According to ML-r²SCAN, the (1 0 0) face of gallium metaphosphate (GaP$_3$O$_9$) (#14) (from the bulk band edges) has an ionization potential of 8.69 eV. According to ML-r²SCAN, the (211) surface of BaAs2O6 (Pbam) (from the bulk band edges) has an ionization potential of 7.32 eV. At the ML-HSE level, a ULi$_4$S$_5$(3 0 1) slab (#87) (from the bulk band edges) shows an ionization potential of 6.28 eV. According to ML-r²SCAN, a NbGaMg$_4$O$_8$(1 0 $\bar{2}$) slab (#14) (from the bulk band edges) has an ionization potential of 6.34 eV. According to ML-HSE, the (10$\bar{1}$0) face of aluminum phosphide (AlP) (#186) (from the bulk band edges) has an ionization potential of 6.12 eV. According to ML-r²SCAN, a VMg$_2$N$_3$(1 0 0) slab (#36) (from the bulk band edges) has an ionization potential of 4.33 eV. At the ML-HSE level, a SeMo$_2$O$_6$(1 0 0) slab (#136) (from the bulk band edges) shows an ionization potential of 7.11 eV. At the ML-r2SCAN+U level, a Mn$_4$Ba$_7$O$_{15}$(0 1 1) slab (#14) (from the bulk band edges) shows an ionization potential of 3.98 eV. At the ML-r²SCAN level, a CuMg$_2$As$_2$O$_8$(1 1 $\bar{1}$) slab (#2) (from the bulk band edges) shows an ionization potential of 7.40 eV. At the ML-r²SCAN level, a VSr$_2$N$_3$(0 1 0) slab (#64) (from the bulk band edges) shows an ionization potential of 2.42 eV. At the ML-HSE level, the (001) surface of SrVSe3 (P21) (from the bulk band edges) shows an ionization potential of 5.02 eV. At the ML-r2SCAN+U level, a V$_3$Ca$_5$O$_{13}$(0 0 1) slab (#2) (from the bulk band edges) shows an ionization potential of 5.68 eV.